Estimates, from a fitted model

# ML-estimated fundamental band gap [eV]
CeAlS3 | 2.02
Y₃BO₆ | 5.87
CsPb0.95Sn0.05I3 | 1.71
BaLi₂Sn₀.₂₅Ge₀.₇₅S₄ (I4̄2m) | 3.39
HfTeO | 1.23
Mn₀.₇Co₀.₃Ga₂Se₄ | 2.29
Zn₀.₉₈Hg₀.₀₂Cr₂S₄ | 1.68
HfRb₂Br₆ | 3.97
Bi2MoO5 | 1.44
B4Sb | 2.32
Sr₂InAgTe₅ | 1.00
ordered Rb₀.₅Na₁.₅O | 3.30
FeBr₃O₉ | 2.47
Ag₃TiLiS₄ | 2.07
KPb₀.₅Sn₀.₅I₃ | 1.64
PdLi₂NaI₇ | 1.14
WBi₂Sc₂SeO₈ | 2.04
NaSrO₂ | 3.70
Mn₃Ta₇O₁₉ | 2.88
Cs₂SnBr₁.₀₂Cl₄.₉₈ | 4.15
InGeWO₆ | 3.16
SnSrBaSe₄ | 2.17
Rb₂As | 0.48
RbGaI3 (C2/m) | 2.52
Zn2LaInTe5 (Cmc21) | 1.17
CsTa₀.₉Nb₀.₁WO₆ | 3.50
Zn₂P₃Se | 1.77
PrSc₂Ba₂PO₉ | 4.94
Bi₀.₆₂Sb₁.₃₈Se₂.₇₃S₀.₂₇ | 0.97
Ti₃Li₂O₇ | 3.59
Na₀.₉Li₀.₁AlSi₂O₆ (C2/c) | 8.24
Fe2La0.1B1.9O5 | 3.39